Within ML-DD-RSH-CAM, Li on Hg's site in HgCd3Te4 in P-43m (remark: further charges may be stable) is found to have a (0/1−) thermodynamic transition level above the valence band edge of 0.03 eV. The point defect Va_O in Ge2O3 in R-3, no. 148 was studied in ML-HSE06 (remark: further charges may be stable), where its (0/1−) thermodynamic transition level above the valence band edge equals 2.66 eV. Within ML-r2SCAN with HSE06 band edges, the point defect Va_Si in paracelsian-type SrGa2Si2O8 (remark: further charges may be stable) is found to have a (0/1−) thermodynamic transition level above the valence band edge of 2.86 eV. The point defect Va_O in Ga2O3 in Pbcn, no. 60 was studied in ML-HSE06 (remark: further charges may be stable), where its (0/1−) thermodynamic transition level above the valence band edge equals 4.47 eV.